Rough figures, taken from calculations and perturbed at random

{"compound": "TiO2", "space_group": "P42/mnm", "system": "W migration by the vacancy mechanism, rutile, on Ti's site, paired with a vacancy of Ti, charge -2", "method": "approximate HSE06", "migration barrier (along [0 0 1]) [eV]": 2.6}
{"compound": "hafnon, HfSiO4", "system": "N_O–V_O complex [+1]", "method": "approximate r2SCAN", "remark": "In r2SCAN a form with the empty site further from the guest, or the host further rearranged, lies up to 0.4 eV below the lowest compact form", "diffusion barrier (along [1 0 0]) [eV]": 2.52}
{"compound": "fluorite CaF2", "system": "Si_Ca-V_Ca pair in charge state 0", "method": "approximate r2SCAN", "migration barrier (in all three dimensions) [eV]": 1.7}
{"compound": "ZnTe", "system": "Sn_Zn bound to a nearest-neighbour Zn vacancy [0], zinc-blende", "method": "approximate HSE06", "migration energy (in all three dimensions) [eV]": 1.33}
{"compound": "BeO", "system": "diffusing P interstitials carrying total charge +5, wurtzite", "method": "approximate r2SCAN", "remark": "In r2SCAN another form that isn't compact lies up to 0.1 eV below the one that the barrier counts from", "long-range migration barrier (within the (0 0 1) plane) [eV]": 3.71}
{"compound": "Ga2O3", "space_group": "C2/m", "system": "In_int, q = +3, β-phase", "method": "approximate r2SCAN", "remark": "In r2SCAN a form with the displaced host atom further from the guest, or the host further rearranged, lies up to 0.2 eV below the lowest compact form", "migration barrier (along [0 1 0]) [eV]": 1.2}
{"compound": "SiC", "space_group": "F-43m", "system": "interstitial Mo diffusion, 3C, charge 0", "method": "approximate HSE06", "migration barrier (in all three dimensions) [eV]": 2.46}